| crystal | space group | method | estimated band-gap energy [eV] |
|---|---|---|---|
| InTi₂N MAX phase | - | ML-DFT (PBEsol) | 0.00 |
| rhombohedral Ga₃Ir₃Na | No. 160 | ML-DFT (r2SCAN) | 0.00 |
| orthorhombic Bi₃Zn₃Ti₁₈ThN₇ | No. 19 | ML-DFT (r2SCAN) | 0.00 |
| trigonal Pt₆Cu₉Sc₅ | No. 164 | ML-DFT (r2SCAN) | 0.00 |